Crystal & Functional & Remark & Result \\
\hline
amorphous Ge36Te43Se21 & ML-r²SCAN+rVV10 & a learned potential made the glass & density 5.07 g/cm³ \\
MgNi/amorphous ZrO$_2$ gate stack & ML-DFT-r2SCAN & a learned potential made the glass; this method failed a lab check & effective work function 3.58 eV \\